crystal; symmetry; case; functional; κph [W/(m·K)]
HfPO4Br; C2/m; at 300 K; ML-r2SCAN; 2.82
RuGaSbO6; P42nm; at 300 K; ML-r2SCAN; 28.5
NiSr4O6; R-3c; at 300 K; ML-r2SCAN+U; 4.4
W2SeS3; P-6m2; at 300 K; ML-r2SCAN+rVV10; 91